| formula | space group | case | method | remark | result |
|---|---|---|---|---|---|
| Mg3Sr/a-Al2O3, with 4.5 interfacial O atoms per nm² | - | - | ML-r2SCAN | a learned potential made the glass; this method failed a lab check | effective work function of the metal on the dielectric 3.17 eV |
| Co1 Sc4 Zn3(0 0 1) surface | P4/mmm, No. 123 | - | ML-r2SCAN | - | surface formation energy 1.54 J/m^2 |
| Ca15Sc5As3P9 | R-3m | - | ML-r2SCAN | - | estimated band gap 0.00 eV |
| Ag2 Ge1 Te4 Tl2 | Fmm2, No. 42 | - | ML-r²SCAN+rVV10 | - | effective mass (holes) 0.50 m_0 |
| B4 In4 Se5 Sn4 Te15 | C2/m, No. 12 | - | ML-r²SCAN and r²SCAN+rVV10 | - | high-frequency dielectric constant ε_∞ 10.5 |
| sulfur monoxide | P3_1, No. 144 | - | ML-r2SCAN | - | high-frequency dielectric constant ε_∞ 3.34 |
| ML MoTe2/Pd(111) | - | - | ML-r²SCAN+rVV10 | - | W_ad (unrelaxed) 1.59 J/m^2 |
| R-3m Ca2PI(0001) on P3121 Te(10-10) | - | - | ML-r²SCAN+rVV10 with HSE06 band edges | - | valence band offset ΔE_v (positive if lower in Te) -0.76 eV |
| N4 W2 Zr1 | P-31m, No. 162 | neutral zirconium vacancy, in the zirconium-rich limit | ML-r2SCAN | - | formation enthalpy 4.58 eV |
| cubic GeTe(111) on a Ta2O5(100) substrate | - | - | ML-r²SCAN+rVV10 | this method failed a lab check | separation work 0.37 J/m^2 |
| Ge1 O6 S2(0 1 1) surface | P2_1/c, No. 14 | - | an ML model of the study of adsorption in HSE06+D4 (starting from r²SCAN's structures) | - | energy of adsorption of NH3 from the D4-corrected HSE06 hybrid functional -1.63 eV |
| YRuAl2 | Cmcm | - | ML-r2SCAN | - | shear modulus G 42.6 GPa |
| glassy Si0.08As0.14Te0.68Se0.1 | - | - | ML-r²SCAN+D3 | a learned potential made the glass | formation energy per atom 0.06 eV atom⁻¹ |
| bilayer Au2S | - | - | ML-r²SCAN+rVV10 | this method failed a lab check | interfacial work of separation 0.357 J/m^2 |
| Hg1 In12 Sr3 | P4/mmm, No. 123 | - | ML-r2SCAN | - | formation energy per atom -0.31 eV atom⁻¹ |
| glassy HfMgOxNy (Hf:Mg = 87:13, O:N = 78:22) | - | - | ML-r²SCAN+rVV10 | a learned potential made the glass | gravimetric density 9.22 g/cm³ |